Machine-learning estimates, not calculations

Q: What does surrogate r2SCAN+rVV10 give for an Ag3PS4(010)/Ca2PI(0001) stack?
A: The work of separation per unit area is 0.25 J m⁻².

Task: estimate the surrogate r2SCAN+rVV10 result for a Ga2Se3(010)/PtO2(010) stack.
Answer: work of separation per unit area 1.27 J m⁻²

Task: estimate the surrogate r2SCAN+rVV10 result for P21/c HfO2(11-1) on P4/nmm BaHI(001).
Answer: work of separation per unit area 0.3 J m⁻²

Q: What does surrogate r2SCAN+rVV10 give for a Pd3S(111)/Cu(100) stack?
A: The work of separation per unit area is 3.34 J m⁻².

Task: estimate the surrogate r2SCAN+rVV10 result for a CsAu(110)/NaH(100) stack.
Answer: work of separation per unit area 0.3 J m⁻²

Q: What does surrogate r2SCAN+rVV10 give for a TlAsS2(001)/MgBe2N2(10-11) stack?
A: The work of separation per unit area is 0.49 J m⁻².

Q: What does surrogate r2SCAN+rVV10 give for CuAu(101) on ScB2(10−11) (aluminium diboride structure) (remark: this method has passed no lab check, and failed one on pairs that react)?
A: The interface separation energy is 2.97 J m⁻².

Task: estimate the surrogate r2SCAN+rVV10 result for P6/mmm YGa2(0001) on Fm-3m HfO2(111) (remark: this method failed a lab check: work of separation).
Answer: work of separation per unit area 1.49 J m⁻²

Task: estimate the surrogate r2SCAN+rVV10 result for a Ti5Te4(100)/Co2B(110) stack.
Answer: work of separation per unit area 2.49 J m⁻²

Q: What does surrogate r2SCAN+rVV10 give for a TiAl3(101)/Bi(01-12) stack?
A: The work of separation per unit area is 1.86 J m⁻².

Q: What does surrogate r2SCAN+rVV10 give for a NbSi2(0001)/AlN(11-20) stack (remark: this method failed a lab check: work of separation)?
A: The work of separation per unit area is 2.29 J m⁻².

Q: What does surrogate r2SCAN+rVV10 give for the interface between AgMg(110) and VSi2(0001) (remark: this method has passed no lab check, and failed one on pairs that react)?
A: The interface separation energy is 2.14 J m⁻².